Neither calculated nor measured, every value below is a machine-learned model's estimate of what the named method would find. Some random noise has been added.

If you need the work of separation after relaxation for the Sn(100)/HfO2(001) (baddeleyite structure) boundary decorated with B at 3.8 atoms per nm² (remark: not checked against measurements), ML-predicted r2SCAN gives about 0.3 J/m².
The impurity-modified work of separation for the In(101)/paratellurite-type TeO2(101) interface after the addition of P at 1.11 monolayer coverage (remark: not checked against measurements), according to ML-predicted r2SCAN, is about 0.3 J/m².
In the case of C40-type TaSi2(11-21) covered first with H at 10.4 atoms per nm² and then with Al(001) (remark: this method has passed no lab check, and failed one on pairs that react), the work of separation after relaxation from ML-predicted r2SCAN+rVV10 is 1.36 J/m².
Result for the W(110)-on-Ta-ended tungsten carbide-type TaN(10-12) interface carrying 9.4e14 N atoms per square centimetre (remark: this method has passed no lab check, and failed one on pairs that react), ML-predicted r2SCAN+rVV10 level, work of adhesion (energy per area to part the interface into relaxed surfaces, leaving the impurity where the energy is lower): about 3.9 J/m².
The film-substrate work of separation (including relaxation, with the impurity remaining on the surface where it is more stable) that ML-predicted r2SCAN+rVV10 assigns to RuAl(110)/Si3N4(10-10) (β-silicon nitride structure) with an amount of S equivalent to 0.39 ML between film and substrate (remark: this method failed its lab check) is 0.5 J/m².
For ZrC(001) (rock salt structure) coated with NiAl(110), with N at an areal density of 8.3 nm^-2 at the boundary (remark: not checked against measurements), the interfacial work of separation at the ML-predicted r2SCAN level of theory is 1.6 J/m².
Density functional theory with ML-predicted r2SCAN+rVV10 puts the relaxed adhesion energy (work per area to split the interface, minimized over which surface keeps the impurity) for Co(0001) on fluorite-type CaF2(111) with 3.9 atoms of Mn per square nanometre trapped beneath the film (remark: this method failed a lab check: a work of adhesion's change between two substrates) at 0.78 J/m².
Within ML-predicted r2SCAN+rVV10, the interfacial work of separation for the Ni(001)/SrF2(111) (fluorite structure) junction incorporating 8.3e14 atoms/cm² of P (remark: this method failed a lab check: a work of adhesion's change between two substrates) comes to 0.3 J/m².
For Ta2C(0001) (anti-CdI2 structure) covered first with 4.6e14 atoms/cm² of H and then with Li(110) (remark: this method has passed no lab check, and failed one on pairs that react), the work of adhesion (energy per area to part the interface into relaxed surfaces, leaving the impurity where the energy is lower) at the ML-predicted r2SCAN+rVV10 level of theory is 2.2 J/m2.
Next is Cr(110) on X2 oxyorthosilicate-type Y2SiO5(001) with Mg at an areal density of 11.1 nm^-2 between them (remark: not checked against measurements), where ML-predicted r2SCAN puts the impurity-modified work of separation at 0.82 J/m².
In the case of Ag(111) on La2SiO5(-101) (X1 oxyorthosilicate structure) with Si at 0.70 monolayer coverage between them (remark: this method failed a lab check: a work of adhesion's change between two substrates), the relaxed work of separation from ML-predicted r2SCAN+rVV10 is about 0.81 J/m2.
For NiAl(110) on Hf-ended orthorhombic perovskite-type SrHfO3(101) with 12.1 atoms/nm² of H trapped beneath the film (remark: this method failed a lab check: a work of adhesion's change between two substrates), the relaxed adhesion energy (work per area to split the interface, minimized over which surface keeps the impurity) expected from ML-predicted r2SCAN+rVV10 is 0.8 J/m².
Here the interfacial work of separation (both surfaces relaxed, impurity retained by the one that binds it more strongly) for the Ir(111)/Ti-ended Mn5Si3-type Ti5Si3(10-11) boundary decorated with 5.7 N atoms per square nanometre (remark: this method has passed no lab check, and failed one on pairs that react) is given by ML-predicted r2SCAN+rVV10 as 3.33 J/m2.
The predicted relaxed separation energy per unit area for a layer of Cd(0001) on a substrate of MnP-type NiGe(111) with N impurities at 4.9e14 cm⁻² sandwiched between them (remark: this method has passed no lab check, and failed one on pairs that react), using ML-predicted r2SCAN+rVV10, is 0.9 J/m2.
System: Ca(111)/Al-ended V2AlC(0001) (211 MAX structure) with S at a dose of 3.2e14 cm^-2 between film and substrate (remark: not checked against measurements); functional: ML-predicted r2SCAN; relaxed work of separation: about 1.7 J/m².
For a system consisting of Hf(0001) deposited over a sheet density of 6.3e14 F atoms per cm² on CoSi(001) (FeSi structure) (remark: this method has passed no lab check, and failed one on pairs that react), the ML-predicted r2SCAN+rVV10 relaxed interfacial work of separation is 2.36 J/m².
We consider a film of Ir(001) on RuO2(110) (rutile structure) with Mn at 11.5 atoms per nm² at the interface (remark: not checked against measurements), for which the ML-predicted r2SCAN work of separation is about 3.6 J/m2.
Within ML-predicted r2SCAN+rVV10, the film-substrate work of separation (including relaxation, with the impurity remaining on the surface where it is more stable) for the In(101)/Nb-ended Nb2AlC(0001) (211 MAX structure) interface with an amount of C equivalent to 0.38 ML (remark: this method has passed no lab check, and failed one on pairs that react) comes to 2.5 J/m2.
